Estimates for ideal, clean interfaces

trigonal titanium ditelluride (0001) on a cubic niobium-tin (111) substrate was studied in estimated r2SCAN+rVV10, where its work of interfacial separation equals 1.8 J m⁻².